# Neural-network predictions for known or invented materials

Compound	Method	Remark	Density [g/cm³]
amorphous Ge31Sb19Se50	ML-r²SCAN+rVV10	a learned potential made the glass	5.0